Ca-terminated CaSnO3(010) (orthorhombic perovskite structure) with an Au(001) overlayer / ML-r²SCAN+rVV10 with HSE06 band edges / Schottky barrier Φn: 1.45 eV
LiNbO3(11−20) (lithium niobate structure) with a Na(110) overlayer / ML-r²SCAN+rVV10 with HSE06 band edges / Schottky barrier Φn: 0.30 eV
YVO4(100) (zircon structure) with a Mo(110) overlayer / ML-r²SCAN+rVV10 with HSE06 band edges / Schottky barrier Φn: 0.36 eV
YF3(010) (β-YF3 structure) with a Pb(001) overlayer / ML-r²SCAN+rVV10 with HSE06 band edges / Schottky barrier Φn: 3.46 eV
LaGaO3(120) (orthorhombic perovskite structure) with a Ca(001) overlayer / ML-r²SCAN+rVV10 with HSE06 band edges / Schottky barrier Φn: 1.44 eV
Sr-terminated SrHfO3(010) (orthorhombic perovskite structure) with a Cu(001) overlayer / ML-r²SCAN+rVV10 with HSE06 band edges / Schottky barrier Φn: 2.42 eV
LaScO3(100) (orthorhombic perovskite structure) with a CoAl(110) overlayer / ML-r²SCAN+rVV10 with HSE06 band edges / Schottky barrier Φn: 2.26 eV
Nb(110) on LiNbO3(11−20) (lithium niobate structure) / ML-r²SCAN+rVV10 with HSE06 band edges / Schottky barrier Φn: 0.76 eV
PbO(001) (litharge structure) with a CoAl(110) overlayer / ML-r²SCAN+rVV10 with HSE06 band edges / Schottky barrier Φn: 0.76 eV
SiC(110) (zinc blende structure) with a Re(0001) overlayer / ML-r²SCAN+rVV10 with HSE06 band edges / Schottky barrier Φn: 0.61 eV
LaAlO3(10−10) (rhombohedral perovskite structure) with an Al(111) overlayer / ML-r²SCAN+rVV10 with HSE06 band edges / Schottky barrier Φn: 1.26 eV
Si3N4(10−10) (β-silicon nitride structure) with a Ce(001) overlayer / ML-r²SCAN+rVV10 with HSE06 band edges / Schottky barrier Φn: 2.97 eV
Al3Sc(111) on CaF2(110) (fluorite structure) / ML-r²SCAN+rVV10 with HSE06 band edges / Schottky barrier Φn: 3.26 eV
Ga2O3(0001) (corundum structure) with an Ir(001) overlayer / ML-r²SCAN+rVV10 with HSE06 band edges / Schottky barrier Φn: 1.94 eV
Li3PO4(010) (lithiophosphate structure) with a Pd(111) overlayer / ML-r²SCAN+rVV10 with HSE06 band edges / Schottky barrier Φn: 4.87 eV
Zr-terminated CaZrO3(010) (orthorhombic perovskite structure) with a CuPd(110) overlayer / ML-r²SCAN+rVV10 with HSE06 band edges / Schottky barrier Φn: 2.66 eV
YOF(0001) (rhombohedral oxyfluoride structure) with a Re(0001) overlayer / ML-r²SCAN+rVV10 with HSE06 band edges / Schottky barrier Φn: 2.97 eV
Ta2O5(111) (B-type pentoxide structure) with a Nb(110) overlayer / ML-r²SCAN+rVV10 with HSE06 band edges / Schottky barrier Φn: 0.66 eV
Ga2O3(0001) (corundum structure) with a K(110) overlayer / ML-r²SCAN+rVV10 with HSE06 band edges / Schottky barrier Φn: 0.32 eV
PbF2(110) (fluorite structure) with a CuZn(110) overlayer / ML-r²SCAN+rVV10 with HSE06 band edges / Schottky barrier Φn: 2.33 eV
Bi(0001) on GaPO4(01−12) (berlinite structure) / ML-r²SCAN+rVV10 with HSE06 band edges / Schottky barrier Φn: 2.19 eV
ZnWO4(010) (wolframite structure) with a Pt(001) overlayer / ML-r²SCAN+rVV10 with HSE06 band edges / Schottky barrier Φn: 1.19 eV
Si-terminated La2SiO5(010) (X1 oxyorthosilicate structure) with a Ni(111) overlayer / ML-r²SCAN+rVV10 with HSE06 band edges / Schottky barrier Φn: 2.36 eV
YTaO4(−111) (M′-fergusonite structure) with an Ag(111) overlayer / ML-r²SCAN+rVV10 with HSE06 band edges / Schottky barrier Φn: 1.72 eV